Surrogate-model predictions

With surrogate r2SCAN+rVV10, we obtain for a film of Al(100) on TiW(111) [bcc (111)] a W_sep of 4 J m-2.
With surrogate r2SCAN+rVV10, we obtain for P21/m Pt6Si5(001) on I41md NbAs(101) a W_sep of 3.1 J m-2.
With surrogate r2SCAN+rVV10, we obtain for Fm-3m NiSi2(110) on P63mc ZnO(11-20) (remark: this method failed a lab check: work of separation) a W_sep of 1.4 J m-2.
Calculations on a film of Ga(111) on Ti3B4(001) with surrogate r2SCAN+rVV10 yield a W_sep of 3 J m-2.
Calculations on a film of Pd3Sn(110) on GaP(110) with surrogate r2SCAN+rVV10 (remark: this method failed a lab check: work of separation) yield a W_sep of 2.3 J m-2.
Calculations on a film of HfSiO4(101) on CdTe(110) with surrogate r2SCAN+rVV10 yield a W_sep of 0.5 J m-2.
With surrogate r2SCAN+rVV10, we obtain for a film of BaSnO3(110) on TlBr(110) a W_sep of 0.9 J m-2.
With surrogate r2SCAN+rVV10, we obtain for a film of Zr3Te(110) on KMgF3(100) (remark: this method failed a lab check: work of separation) a W_sep of 0.9 J m-2.